{"compound": "amorphous Ti78Pb15C7 oxide", "method": "ML-r²SCAN+rVV10", "remark": "a learned potential made the glass", "gravimetric density [g cm⁻³]": 4.77}